compound  theory  remark  DC dielectric constant
amorphous Si79N21 at 2.289 g/cm³  ML-r²SCAN  a learned potential made the glass  14.8
Si0.41Zn0.22W0.21Sn0.16O1.99 glass  ML-r²SCAN  a learned potential made the glass  7.9
Si0.48Cr0.33N0.1H0.09 glass (density 2.366 g/cm³)  ML-r²SCAN  a learned potential made the glass  16.4
Si0.8Li0.11B0.09Ox glass  ML-r²SCAN  a learned potential made the glass  4.26
In0.52Si0.2Ga0.17Ge0.11O1.66 glass  ML-r²SCAN  a learned potential made the glass  11.6
Zn0.58Ge0.37Te0.05O1.42 glass  ML-r²SCAN  a learned potential made the glass  11.1
Ta0.71Al0.24Ti0.05O2.23 glass  ML-r²SCAN  a learned potential made the glass  15.2
amorphous La78Hf22 oxide  ML-r²SCAN  a learned potential made the glass  25.2
Si0.51Zn0.33P0.09Ca0.07O1.65 glass  ML-r²SCAN  a learned potential made the glass  6.59
InGaSnOx glass (In:Ga:Sn = 47:41:12)  ML-r²SCAN  a learned potential made the glass  14.3
Hf0.41Nb0.33La0.26O2.04 glass  ML-r²SCAN  a learned potential made the glass  21.5
Pb0.6Ta0.4O1.6 glass  ML-r²SCAN  a learned potential made the glass  22.0